At the ML-r2SCAN+rVV10 level, SrPd5 (10-10) (P6/mmm)/terbium phosphate (100) (I41/amd) (remark: this method failed a lab check) shows a work of separation of 0.98 J/m².

According to ML-r²SCAN, tetragonal MgFeCoSi2 in I4cm has a plasma frequency of 3.35 eV.

According to ML-r²SCAN, the (10-10) trigonal La9P2N4 surface in P-3c1 has a work function of 2.59 eV.

At the ML-r2SCAN+rVV10 level, LiAlSi (110) (F-43m)/RbHoS2 (0001) (R-3m) (remark: this method failed a lab check) shows a work of separation of 0.24 J/m².

According to ML-r2SCAN with HSE06 band edges, BaSi6 on Si(111) (remark: this method failed a lab check) has an electron barrier of 0.66 eV.

According to ML-r2SCAN+rVV10, CuAu(101) on YSi(111) (CrB structure) (remark: this method failed a lab check) has a work of separation of 2.39 J/m².

At the ML-r2SCAN+rVV10 level, F-43m CdS(110) on F-43m NbCuAs(110) (remark: this method failed a lab check) shows a work of separation of 1.47 J/m².

According to ML-r²SCAN, hexagonal CaZnPb in P63mc has a formation energy of -0.48 eV/atom.